crystal	space group	functional	effective mass of electrons [m₀]
Gd6TeO12	R-3	ML-r²SCAN	0.8
Cs2TlGaSe4	I-4	ML-r2SCAN+rVV10	0.4
LuScS3	Fdd2	ML-r2SCAN, without spin-orbit coupling, over all directions	0.7
C28H30MnSr6O8S2	P-1	ML-r2SCAN+rVV10	7
K2TiSeS2	Cmcm	ML-r2SCAN+rVV10	0.9
Sr3YbLaO6	R-3c	ML-r²SCAN	35
C10H11N3O4	P-1	ML-r2SCAN+rVV10	7
C33H34BIN2Se6	P1	ML-r2SCAN+rVV10	6
NaCu7In8S16	I-4	ML-r²SCAN	0.13
Ca6HfH6I3Br7	P4mm	ML-r2SCAN+rVV10	2.0
RbAgZrS3	P-1	ML-r2SCAN+rVV10	1.2
CsBiSeO	R3m	ML-r2SCAN+rVV10	0.3
K2Sn2S3	I213	ML-r2SCAN+rVV10	0.6
CaSnF6	P-31c	ML-r2SCAN+rVV10	0.7
Ca3Hg3P12N16O12	P-3	ML-r²SCAN	0.8
Ba24VMo7O48	P-1	ML-r²SCAN	9
FrCs4Ga2AgF12	P4_2/m	ML-r2SCAN+rVV10	0.5
SrCa2Ti6O15	P2_1	ML-r²SCAN	1.9
KTaB2O6	Pmn21	ML-r²SCAN	0.9
Zr9Al2Sn8S29	R3m	ML-r2SCAN+rVV10	1.1
Y6US12	R-3	ML-r²SCAN	19
Rb3MnNi3As3F21	P3	ML-r2SCAN+U	23
Sr4Ca3Co3Pt2N9	P-1	ML-r²SCAN	3
Sr2ScGaO5	Cmc2_1	ML-r²SCAN	0.5
NaSc(CN2)2	Pbcn	ML-r²SCAN	2.4
Ba26LuO26N	Fm-3m	ML-r²SCAN	0.6
Na3Sr2Ga10I15	I4/mmm	ML-r2SCAN+rVV10	0.4
TiTaO4·H2O	P-1	ML-r2SCAN+U	3
Ba8Hf8O23(O2)	Pmmm	ML-r2SCAN, without spin-orbit coupling, over all directions	0.9
BaCa2O2Te	P2_1/m	ML-r2SCAN+rVV10	0.6
Sr2CrSnO6	Fm-3m	ML-r2SCAN+U	5
C36H30Br2MnO2P2	P1	ML-r2SCAN+rVV10	10